Estimated by a model fitted to DFT

KTaO3(110)/Ta(110) interface by ML-estimated r²SCAN+rVV10 (remark: this method failed a lab check: a work of adhesion's change between two substrates) => reversible work per unit area to separate the interface into two free surfaces 1.9 J m⁻²